These calculated values have been blurred a little, so none is exact

We ran approximate DFT (r2SCAN) on ruthenium-vacancy-assisted migration of ruthenium-site zinc in hcp ruthenium and found that its migration energy (Em) for three-dimensional transport is 2.32 eV.
When Zr migration by the interstitial mechanism in GaP (F-43m) (zinc-blende, charge 0, unpaired electrons: 2) is calculated with approximate DFT (r2SCAN), the migration energy (Em) for three-dimensional transport is 1.15 eV.
When Li(i) diffusion in wurtzite gallium nitride (singly positive) is calculated with approximate DFT (r2SCAN), the Em along [0 0 1] is 1.24 eV.
When N(i) diffusion in rock-salt titanium carbide is calculated with approximate DFT (r2SCAN), the migration energy (Em) for three-dimensional transport is 2.74 eV.
We ran approximate hybrid DFT (HSE06) on Se migration by the vacancy mechanism in AlAs (F-43m) (zinc-blende, on As's site, paired with a vacancy of As, charge -2) and found that its migration energy (Em) for three-dimensional transport is 2.51 eV.
We ran approximate DFT (r2SCAN) on Li(i) diffusion in rutile titanium dioxide (singly positive) (remark: The lowest form's or the saddle's largest moves, in the smaller cell and then in HSE06, add up to over 0.8 Å, so HSE06's value is less sure) and found that its Em along [0 0 1] is 0.47 eV.
When silicon-vacancy-assisted migration of silicon-site phosphorus in 4H-silicon carbide (singly positive) is calculated with approximate DFT (r2SCAN) (remark: The program warned of excitonic_instability at the lowest form or on the highest hop, so an electronic state may not be the lowest; At the highest saddle the closed shell isn't the lowest electronic state; If the spin changes on the way, to 2 unpaired electrons, the barrier in r2SCAN could be as low as 5.53 eV; If the spin changes on the way, to 2 unpaired electrons, the barrier in HSE06 could be as low as 6.24 eV), the energy barrier for migration within the (0 0 1) plane is 6.27 eV.
We ran approximate DFT (r2SCAN) on He migration by the interstitial mechanism in MgO (Fm-3m) (rock-salt, charge 0) and found that its migration energy (Em) for three-dimensional transport is 0.65 eV.
When Ga migration by the interstitial mechanism in BAs (F-43m) (zinc-blende, charge +1) is calculated with approximate DFT (r2SCAN) (remark: r2SCAN's barrier changed by -0.38 eV from the smaller supercell to the larger, so it may not be converged in the cell's size; In r2SCAN a form with the displaced host atom further from the guest, or the host further rearranged, lies up to 0.8 eV below the lowest compact form; The lowest form's or the saddle's largest moves, in the smaller cell and then in HSE06, add up to over 0.8 Å, so HSE06's value is less sure), the migration energy (Em) for three-dimensional transport is 0.51 eV.
When Co(i) diffusion in diamond-cubic carbon (net charge 0, unpaired electrons: 1) is calculated with approximate hybrid DFT (HSE06), the migration energy (Em) for three-dimensional transport is 0.56 eV.
We ran approximate DFT (r2SCAN) on Ge(i) diffusion in ordered ferroelectric Hf0.5Zr0.5O2 (net charge 0) and found that its Em along [0 0 1] is 1.75 eV.
We ran approximate hybrid DFT (HSE06) on Ga migration by the interstitial mechanism in Sc2O3 (Ia-3) (bixbyite, charge +3) and found that its migration energy (Em) for three-dimensional transport is 1.69 eV.
When Ti(i) diffusion in rhombohedral yttrium oxyfluoride (doubly positive, unpaired electrons: 2) is calculated with approximate hybrid DFT (HSE06) (remark: 1 of the search's elastic bands or relaxations gave no result, which could hide a lower path; r2SCAN's barrier changed by +0.44 eV from the smaller supercell to the larger, so it may not be converged in the cell's size; In r2SCAN the search met a form with two or more host atoms on other elements' sites, 3.8 eV under the path's top), the energy barrier for migration within the (0 0 1) plane is 3.78 eV.
When Ga migration by the interstitial mechanism in WSe2 (P63/mmc) (bulk 2H, charge +1) is calculated with approximate hybrid DFT (HSE06) (remark: r2SCAN's barrier changed by -0.13 eV from the smaller supercell to the larger, so it may not be converged in the cell's size), the energy barrier for migration within the (0 0 1) plane is 0.92 eV.
When Mn(i) diffusion in rhombohedral LAO (doubly positive, unpaired electrons: 3) is calculated with approximate DFT (r2SCAN), the migration energy (Em) for three-dimensional transport is 2.8 eV.
We ran approximate DFT (r2SCAN) on H migration by the interstitial mechanism in Y2O3 (Ia-3) (bixbyite, charge -1) (remark: The lowest form's or the saddle's largest moves, in the smaller cell and then in HSE06, add up to over 0.8 Å, so HSE06's value is less sure) and found that its migration energy (Em) for three-dimensional transport is 1.86 eV.
We ran approximate DFT (r2SCAN) on Al migration by the vacancy mechanism in GeO2 (P42/mnm) (rutile, on Ge's site, paired with a vacancy of Ge, charge -5) (remark: The guest and the vacancy have formal charges of one sign, so they may repel, and be kept together only by the definition) and found that its Em along [1 -1 0] is 3.24 eV.
When Ar(i) diffusion in monoclinic zirconium dioxide (net charge 0) is calculated with approximate hybrid DFT (HSE06), the energy barrier for migration within the (1 0 0) plane is 2.08 eV.
We ran approximate DFT (r2SCAN) on zinc-vacancy-assisted migration of zinc-site indium in zinc-blende ZnS (singly negative) and found that its migration energy (Em) for three-dimensional transport is 1.56 eV.
We ran approximate hybrid DFT (HSE06) on Ag migration by the interstitial mechanism in CdTe (F-43m) (zinc-blende, charge +1) and found that its migration energy (Em) for three-dimensional transport is 0.52 eV.
We ran approximate DFT (r2SCAN) on Ca(i) diffusion in diamond-cubic germanium (doubly positive) and found that its migration energy (Em) for three-dimensional transport is 1.89 eV.
We ran approximate DFT (r2SCAN) on B(i) diffusion in fcc copper and found that its migration energy (Em) for three-dimensional transport is 0.61 eV.
When Cl(i) diffusion in zinc-blende boron nitride (singly negative) is calculated with approximate DFT (r2SCAN) (remark: The final single points moved r2SCAN's barrier by +0.13 eV, so it depends on the k-points, or on which electronic state a run finds; At the highest saddle the closed shell isn't the lowest electronic state; If the spin changes on the way, to 2 unpaired electrons, the barrier in r2SCAN in the smaller cell could be as low as 2.69 eV), the migration energy (Em) for three-dimensional transport is 2.89 eV.